Within ML-DFT (r2SCAN), Mg8Ni2Ir (C2/m, monoclinic) is found to have an interband imaginary permittivity ε″ at 1.5 eV of 21.0.
Within ML-DFT (r2SCAN), BGa8 (I4/mmm, tetragonal) is found to have an interband imaginary permittivity ε″ at 1.5 eV of 50.6.
Fe2ScSi (P21/c) was studied in ML-DFT (r2SCAN), where its interband imaginary permittivity ε″ at 1.5 eV equals 26.5.
Hf2PGa (Amm2, orthorhombic) was studied in ML-DFT (r2SCAN), where its interband imaginary permittivity ε″ at 1.5 eV equals 22.8.